README: all listed values are machine-learned estimates of what the stated method would give and should not be cited as calculations or measurements. Some random noise has been added.

ML-predicted r2SCAN+rVV10 | the Pd(111)/MoO₂(100) boundary decorated with 4.9 atoms/nm² of N (remark: this method has passed no lab check, and failed one on pairs that react) | relaxed adhesion energy (work per area to split the interface, minimized over which surface keeps the impurity) | 1.5 J/m2
Going by ML-predicted hybrid DFT (HSE06), the binding energy (neutral pair relative to its separate neutral parts, positive if bound) for the As_Se substitutional defect as a nearest neighbour of one Sb atom in place of a host Mo atom in single-layer MoSe₂ should be 0.64 eV.
We report the ML-predicted DFT (r2SCAN) segregation energy per dopant atom for an interface between Zr₂Cu (relaxed from COD 1524981) and Si(001) containing a single Ti interstitial (remark: an idealized interface) as about -1.6 eV.
With the ML-predicted hybrid DFT (HSE06) functional, the pair binding energy for neutral pair from neutral constituents (energy released on pairing) for the Cr interstitial paired with the Ag interstitial in elemental silicon-I works out to 0.9 eV.
